Surrogate-model predictions

formula  method  remark  work of separation [J/m²]
ErMg(100)/tetragonal YSi2(001) interface  ML-predicted r2SCAN+rVV10  -  2.98
tetragonal PbTiO3(100)/LaCuOSe(101) interface  ML-predicted r2SCAN+rVV10  -  1.5
BN(110) (zinc blende structure)–CoAl(110) interface  ML-predicted r2SCAN+rVV10  this method failed its lab check  2.08
CuAu(101)/Ti2AlN(10-10) interface  ML-predicted r2SCAN+rVV10  -  2.45
Cu(110)/hexagonal NbN(10-11) interface  ML-predicted r2SCAN+rVV10  -  3.13
HfRu(111)/LaRu2(111) interface  ML-predicted r2SCAN+rVV10  -  3.7
TiSi-terminated Ti5Si3(0001) (Mn5Si3 type)–NiAl(110) interface  ML-predicted r2SCAN+rVV10  this method has passed no lab check, and failed one on pairs that react  2.8
K2S(110)/Dy2O3(110) interface  ML-predicted r2SCAN+rVV10  -  0.98
NbB(010)/YScO3(001) interface  ML-predicted r2SCAN+rVV10  this method failed a lab check: work of separation  2.58
PtGe2(101)/PtSe2(0001) interface  ML-predicted r2SCAN+rVV10  -  0.78
P6/mmm AlB2(0001) on F-43m ZnS(111)B  ML-predicted r2SCAN+rVV10  this method failed a lab check: work of separation  0.78
NbO(100)/TiCoSb(110) interface  ML-predicted r2SCAN+rVV10  this method failed a lab check: work of separation  3.13
Ni2B(101) (CuAl2 type)–CuAu(101) interface  ML-predicted r2SCAN+rVV10  this method has passed no lab check, and failed one on pairs that react  3.27
Zr3AlN(010)/In(101) interface  ML-predicted r2SCAN+rVV10  -  3.01
I41/amd WB(112) on Pm-3m RuAl(110)  ML-predicted r2SCAN+rVV10  -  4.89
Cu2SnTe3(101)/Sb2Te(0001) interface  ML-predicted r2SCAN+rVV10  -  0.5
P63/mmc Cr2AlC(0001) on Pnnm CaBr2(110)  ML-predicted r2SCAN+rVV10  this method failed a lab check: work of separation  0.63
MgCl2(0001)/PdF4(100) interface  ML-predicted r2SCAN+rVV10  -  0.26
Zr3Ge(100)/YIr2(100) interface  ML-predicted r2SCAN+rVV10  -  4.36
Nb(100)/Ca2Ta2O7(100) interface  ML-predicted r2SCAN+rVV10  this method failed a lab check: work of separation  1.63
LaCu2(10-11)/ScB12(100) interface  ML-predicted r2SCAN+rVV10  -  3.07
P-6m2 WN(0001) on P2/c InTaO4(110)  ML-predicted r2SCAN+rVV10  this method failed a lab check: work of separation  2.26
P63mc ZnO(10-10) on Fm-3m TmN(100)  ML-predicted r2SCAN+rVV10  -  1.58
PbTe(111)/CaGa2As2(11-20) interface  ML-predicted r2SCAN+rVV10  -  0.71